Machine-learning estimates, not calculations

Crystal & System & Theory & Migration barrier [eV] \\
\hline
rutile TiO$_2$ & migration of the $\mathrm{Ca_{Ti}}$–$\mathrm{Vac_{Ti}}$ pair, q = -6 & ML-predicted DFT (r2SCAN) & 1.88 \\
zircon-type HfSiO$_4$ & diffusion of interstitial N, q = -1 & ML-hybrid DFT (HSE06) & 1.41 \\